Ba₂Cu₃O₆ in #69 / ML-r2SCAN / lowest bulk plasmon energy: 1 eV
As₄MgSc₃Sr₂ in #35 / ML-r2SCAN / lowest bulk plasmon energy: 14 eV
Co₉Os₄Pt₃Sc₃ in #6 / ML-r2SCAN / lowest bulk plasmon energy: 16 eV
Ge₃Ti₃V₂ in #193 / ML-r2SCAN / lowest bulk plasmon energy: 19 eV
InTaMn2 in P4/mmm / ML-r2SCAN / lowest bulk plasmon energy: 16 eV
BaCa₂Sr₄ in #12 / ML-r2SCAN / lowest bulk plasmon energy: 5 eV
Ru5S4 in I-42m / ML-r2SCAN / lowest bulk plasmon energy: 23 eV
BaNbO₅Sr₂ in #71 / ML-r2SCAN / lowest bulk plasmon energy: 2 eV
LaIr2C2 in I4/mmm / ML-r2SCAN / lowest bulk plasmon energy: 13 eV
Mg₅Pr₂Pt₃ in #72 / ML-r2SCAN / lowest bulk plasmon energy: 12 eV
Ge₄PdRh₃ in #6 / ML-r2SCAN / lowest bulk plasmon energy: 20 eV
Fe₃Hf₄Pt in #47 / ML-r2SCAN / lowest bulk plasmon energy: 16 eV
BiGeMn₂Rh₂YZr₃ in #99 / ML-r2SCAN / lowest bulk plasmon energy: 15 eV
C2GaO in P63/mmc / ML-r2SCAN / lowest bulk plasmon energy: 3 eV
La4Ti2N in I4/mmm / ML-r2SCAN / lowest bulk plasmon energy: 11 eV
CaIn₉Mg₂ in #123 / ML-r2SCAN / lowest bulk plasmon energy: 11 eV